Estimates for ideal, clean interfaces

compound; functional; remark; work of separation [J/m²]
Fm-3m Ag(111) on Fm-3m Ni(100); ML-r2SCAN+rVV10; -; 3.13
R-3m Bi(01-12) on Cmcm FeAl6(001); ML-r2SCAN+rVV10; -; 1.27
Pm-3n V3Si(111) on P63/mmc BN(0001); ML-r2SCAN+rVV10; this method failed a lab check: work of separation; 0.97
Zr2InN(0001) on a Ga(111) substrate; ML-r2SCAN+rVV10; -; 3.5
Pnma Ru4Si3(010) on Pnma Sr2Sn(001); ML-r2SCAN+rVV10; this method failed a lab check: work of separation; 1.88
Be(0001) on a tetragonal MoO2(101) substrate; ML-r2SCAN+rVV10; -; 2.68
Bi4Se3(0001) on a Sn(100) substrate; ML-r2SCAN+rVV10; -; 0.5
IrO2(110) on a ThNiSn(100) substrate; ML-r2SCAN+rVV10; this method failed a lab check: work of separation; 3.61
MgPd(110) on a WN(10-10) substrate; ML-r2SCAN+rVV10; -; 1.7
Zn(0001) on a Pt(111) substrate; ML-r2SCAN+rVV10; -; 3.41
Bi(0001) on a MoB2(10-14) substrate; ML-r2SCAN+rVV10; -; 1.06
Pbam Ru5Si3(110) on P4/mmm CoPt(100); ML-r2SCAN+rVV10; -; 4.28